A machine-learned model estimated all of the following values to approximate the stated functional; they are not calculations or measurements. Some random noise has been added.

Estimated interface segregation energy for a single In atom replacing Si sitting between the NbGe2 (CrSi2 type) film and the Si(110) surface (remark: an idealized interface) (surrogate r2SCAN): -1.0 eV.
Next is the P-on-Si substitution at the interface of amorphous Y0.6B0.4O1.5 on Si(001) (remark: an idealized interface; a learned potential made the glass), where surrogate r2SCAN puts the minimum segregation energy (interface minus semiconductor interior, at the most favourable site) at -0.6 eV.
The surrogate r2SCAN+rVV10 value of the relaxed separation work (lower of the values for leaving the impurity on the film or on the substrate) for the Ba(110)/TiC(110) (rock salt structure) boundary decorated with an amount of N equivalent to 0.83 ML (remark: this method has passed no lab check, and failed one on pairs that react) is 2.5 J/m².
The surrogate r2SCAN value of the dopant segregation energy for In on the Si sublattice sitting between the La5Si3 film and the Si(001) surface (remark: an idealized interface) is about -1.1 eV.
We consider a single Cl interstitial at the interface between Rh2Ge (Co2Si type) and Ge(111) (remark: an idealized interface), for which the surrogate r2SCAN interfacial dopant segregation energy is -2.6 eV.
The surrogate HSE06 functional places the defect binding energy (pair and separate parts all uncharged, positive means bound) for a pair of adjacent defects in silicon comprising a single Cd atom replacing Si and substitutional Li at 1.4 eV.
Evaluating the interface segregation energy (lowest-energy interface site minus semiconductor bulk site) for Al at a site normally held by Si at the interface of Si(110) with an overlayer of Cd (remark: an idealized interface) with surrogate r2SCAN gives -0.7 eV.
Q: What is the surrogate HSE06 neutral-pair binding energy (positive when the pair is more stable than its separate neutral parts) for the first-neighbour pair formed by N substituting for O and Bi occupying one Cu site in Cu2O? A: 1.5 eV.
Based on surrogate r2SCAN, the work of separation after relaxation for the Ag(001)/Ti2N(101) (anti-rutile structure) junction incorporating Mn at a dose of 5.3e14 cm^-2 (remark: not checked against measurements) is estimated at 2.4 J/m2.
The binding energy (energy released when two neutral defects form a neutral pair) obtained with surrogate HSE06 for the nearest-neighbour configuration of one H atom adsorbed on the sheet and substitutional As on the Mo site in monolayer MoTe2 is 1.76 eV.
For reference, the surrogate HSE06 binding energy (drop in energy from two distant neutral defects to one neutral pair) for Ni occupying one Ge site as a nearest neighbour of Al at an interstitial site in germanium is about 3.0 eV.
Turning to Re(0001) deposited over 9.0e14 atoms/cm² of Cl on wolframite-type MgWO4(-111) (remark: this method failed a lab check: a work of adhesion's change between two substrates), the surrogate r2SCAN+rVV10 work of separation (relaxed separated slabs minus the joined interface, per unit area, with the impurity on its preferred side) amounts to about 0.3 J/m2.
The surrogate r2SCAN+rVV10 number for the film-substrate work of separation (including relaxation, with the impurity remaining on the surface where it is more stable) of TiAl(101) deposited over 1.2e15 atoms/cm² of F on Al-ended V2AlC(0001) (211 MAX structure) (remark: this method has passed no lab check, and failed one on pairs that react) is 0.68 J/m².
With surrogate HSE06, the neutral-pair binding energy (positive when the pair is more stable than its separate neutral parts) for the 1NN complex of one F atom in place of a host S atom with F on the S sublattice in bulk 2H-MoS2 is about 0.57 eV.
For a vacancy whose nearest neighbours include one N in silicon with Sc at an interstitial site attached, the surrogate HSE06 trapping energy (energy released when the neutral cluster binds one more neutral interstitial) is 4.6 eV.
Surrogate r2SCAN predicts the relaxed interfacial work of separation for a layer of W(110) on a substrate of N-ended ε-TaN-type TaN(11-21) with Cl at a coverage of 0.75 ML sandwiched between them (remark: not checked against measurements) to be 0.83 J/m².
For bixbyite Y2O3 containing substitutional Mg on the Y site and an extra B atom between lattice sites as nearest neighbours (remark: all defects neutral), the surrogate HSE06 binding energy is about 5.89 eV.
